| compound | space group | case | theory | remark | result |
|---|---|---|---|---|---|
| amorphous Cu69Si31 oxide | - | - | ML-r2SCAN with HSE06's shift | a learned potential made the glass; this method failed a lab check | index of refraction at 633 nm 1.838 |
| CaUO2(TeO3)2 | C2, monoclinic | - | ML-r2SCAN+rVV10 shifted to the HSE06 gap | - | birefringence Δn at long wavelengths 0.132 |
| Zr4Ni3As8 | P-3 | - | ML-DFT-r2SCAN | - | width of the hyperbolic region 0.000 eV |
| Sr2Al4CdIn7 | C2/m | - | ML-DFT-r2SCAN | - | optical reflectivity R at 633 nm 71.1 % |
| Hf-Fe-Al compound Hf2Fe2Al | Immm, orthorhombic | - | ML-DFT-r2SCAN | - | unscreened Drude ħω_p 3.33 eV |
| magnesium germanide MgGe3 | Pm-3m, cubic | - | ML-DFT-r2SCAN | - | interband contribution to ε2 at 5 eV 3.14 |
| francium actinium selenide FrAcSe2 | R-3m, rhombohedral | calculated at 300 K | ML-r2SCAN+rVV10 | - | κ_lat 2.20 W/(m K) |
| Lu8Fe3OW3 | R-3m, rhombohedral | - | ML-DFT-r2SCAN | - | stiffness matrix element C12 62 GPa |
| Nb3V8Mg | R3m | - | ML-DFT-r2SCAN | - | L* value 82.6 |
| Sc4MnCo2CuPt2 | Cm, monoclinic | - | ML-DFT-r2SCAN | - | interband contribution to ε2 at 0.5 eV 63 |
| Fm-3m ThN(100) on F-43m YPtSb(110) | - | - | ML-r2SCAN+rVV10 | - | minimum atom–atom distance between film and substrate 2.46 Å |
| Ti-Cu-Zn compound TiCuZn2 | Cmmm, orthorhombic | - | ML-DFT-r2SCAN | - | ρ 7.20 g/cm3 |